Estimated by a model fitted to DFT

crystal	theory	remark	W_sep [J m⁻²]
Ti₂C(110) on a LaOCl(001) substrate	surrogate r2SCAN+rVV10	this method failed a lab check: work of separation	0.85